Approximate values from a learned model for real and hypothetical materials (not simulated directly):

| compound | functional | remark | electron barrier from the first layer into the second [eV] |
|---|---|---|---|
| β-(AlxGa1−x)2O3 (x = 0.125)/β-Al0.75In0.5Ga0.75O3 heterojunction on a (010) β-In0.25Ga1.75O3 substrate | an ML model of a dielectric-dependent hybrid+SOC | this method failed a lab check | -0.17 |
| SrSnO3/CaxPb1−xSnO3 (x = 0.5) heterojunction on a (001) CaZr0.5Hf0.5O3 substrate | an ML model of a dielectric-dependent hybrid+SOC | this method failed a lab check | 0.32 |
| β-(InxGa1−x)2O3 (x = 0.25)/β-Ga2O3 heterojunction on a (−201) β-Al0.5Ga1.5O3 substrate | an ML model of a dielectric-dependent hybrid+SOC | this method failed a lab check | 0.23 |
| Sr0.5Ca0.5HfO3/PbHfO3 on NdScO3(001) | an ML model of a dielectric-dependent hybrid+SOC | this method failed a lab check | -1.91 |
| β-AlxIn1−xGaO3 (x = 0.75)/β-Al0.5In0.25Ga1.25O3 heterojunction on a (001) β-Al0.75Ga1.25O3 substrate | an ML model of a dielectric-dependent hybrid+SOC | this method failed a lab check | -0.25 |
| SrSnO3/LaAlxSc1−xO3 (x = 0.5) heterojunction on a (001) BaTiO3 substrate | an ML model of a dielectric-dependent hybrid+SOC | this method failed a lab check | 2.49 |
| CaSnO3/PbSnO3 heterojunction on a (001) BaTiO3 substrate | an ML model of a dielectric-dependent hybrid+SOC | this method failed a lab check | -0.39 |
| β-(AlxGa1−x)2O3 (x = 0.125)/β-Ga2O3 heterojunction on a (−201) β-Al0.75Ga1.25O3 substrate | an ML model of a dielectric-dependent hybrid+SOC | this method failed a lab check | -0.18 |
| PbTiO3/AgTaO3 heterojunction on a (001) KTaO3 substrate | an ML model of a dielectric-dependent hybrid+SOC | this method failed a lab check | 0.35 |
| BiLuO3/PbHfO3 on Ba0.5Pb0.5ZrO3(001) | an ML model of a dielectric-dependent hybrid+SOC | this method failed a lab check | -0.28 |
| β-(InxGa1−x)2O3 (x = 0.125)/β-Al1.25In0.25Ga0.5O3 heterojunction on a (010) β-Al0.25Ga1.75O3 substrate | an ML model of a dielectric-dependent hybrid+SOC | this method failed a lab check | 1.00 |
| β-Ga2O3/β-AlInO3 on β-Al0.5In0.25Ga1.25O3(001) | an ML model of a dielectric-dependent hybrid+SOC | this method failed a lab check | 0.20 |
| LaAlxSc1−xO3 (x = 0.5)/Ba0.5Pb0.5Zr0.75Ge0.25O3 heterojunction on a (001) YLuO3 substrate | an ML model of a dielectric-dependent hybrid+SOC | this method failed a lab check | -1.45 |
| KNbxSb1−xO3 (x = 0.5)/LaGaO3 heterojunction on a (001) SrTiO3 substrate | an ML model of a dielectric-dependent hybrid+SOC | this method failed a lab check | 1.23 |
| KTaxNb1−xO3 (x = 0.5)/BaxPb1−xHfO3 (x = 0.5) heterojunction on a (001) Sr0.5Ca0.5SnO3 substrate | an ML model of a dielectric-dependent hybrid+SOC | this method failed a lab check | 1.26 |
| PbTiO3/AgTaxNb1−xO3 (x = 0.5) heterojunction on a (001) SrTiO3 substrate | an ML model of a dielectric-dependent hybrid+SOC | this method failed a lab check | -0.15 |
| SrxCa1−xSnO3 (x = 0.5)/LaxY1−xScO3 (x = 0.5) heterojunction on a (001) SrTiO3 substrate | an ML model of a dielectric-dependent hybrid+SOC | this method failed a lab check | 2.29 |
| β-(AlxGa1−x)2O3 (x = 0.625)/β-AlxIn1−xGaO3 (x = 0.75) heterojunction on a (001) β-Ga2O3 substrate | an ML model of a dielectric-dependent hybrid+SOC | this method failed a lab check | -0.66 |
| K0.5Na0.5TaO3/CaSnO3 on BiAl0.75Lu0.25O3(001) | an ML model of a dielectric-dependent hybrid+SOC | this method failed a lab check | 0.74 |
| NaTa0.5Nb0.5O3/Sr0.5Pb0.5TiO3 on YLuO3(001) | an ML model of a dielectric-dependent hybrid+SOC | this method failed a lab check | -0.02 |
| β-(AlxGa1−x)2O3 (x = 0.625)/β-(AlxIn1−x)2O3 (x = 0.75) heterojunction on a (−201) β-Al0.5Ga1.5O3 substrate | an ML model of a dielectric-dependent hybrid+SOC | this method failed a lab check | -0.12 |
| NaTaxNb1−xO3 (x = 0.5)/NaSbO3 heterojunction on a (001) SrTiO3 substrate | an ML model of a dielectric-dependent hybrid+SOC | this method failed a lab check | -1.11 |
| LaScO3/KTaO3 on K0.5Ag0.5Ta0.75Sb0.25O3(001) | an ML model of a dielectric-dependent hybrid+SOC | this method failed a lab check | -2.56 |
| CaSnO3/BaZrO3 on Ba0.5Ca0.5ZrO3(001) | an ML model of a dielectric-dependent hybrid+SOC | this method failed a lab check | 1.26 |
| SrZrO3/SrZrxSn1−xO3 (x = 0.25) heterojunction on a (001) GdScO3 substrate | an ML model of a dielectric-dependent hybrid+SOC | this method failed a lab check | -0.50 |
| β-(AlxGa1−x)2O3 (x = 0.25)/β-(AlxGa1−x)2O3 (x = 0.625) heterojunction on a (010) β-Al0.5In0.25Ga1.25O3 substrate | an ML model of a dielectric-dependent hybrid+SOC | this method failed a lab check | 0.80 |
| BaHfxTi1−xO3 (x = 0.75)/PbZrO3 heterojunction on a (001) Sr0.5Pb0.5Hf0.5Sn0.5O3 substrate | an ML model of a dielectric-dependent hybrid+SOC | this method failed a lab check | 0.01 |
| SrZrxTi1−xO3 (x = 0.5)/Ba0.5Sr0.5Ti0.25Ge0.75O3 heterojunction on a (001) Ba0.5Sr0.5Zr0.75Sn0.25O3 substrate | an ML model of a dielectric-dependent hybrid+SOC | this method failed a lab check | -1.11 |
| PbZrO3/LaxBi1−xInO3 (x = 0.5) heterojunction on a (001) YInO3 substrate | an ML model of a dielectric-dependent hybrid+SOC | this method failed a lab check | 0.49 |
| KTa0.5Nb0.5O3/La0.5Y0.5ScO3 on AgNbO3(001) | an ML model of a dielectric-dependent hybrid+SOC | this method failed a lab check | 3.14 |
| β-(AlxGa1−x)2O3 (x = 0.25)/β-(AlxGa1−x)2O3 (x = 0.625) heterojunction on a (010) β-Al1.25In0.25Ga0.5O3 substrate | an ML model of a dielectric-dependent hybrid+SOC | this method failed a lab check | 0.84 |
| PbZrxSn1−xO3 (x = 0.75)/PbZrO3 heterojunction on a (001) SrTiO3 substrate | an ML model of a dielectric-dependent hybrid+SOC | this method failed a lab check | 0.20 |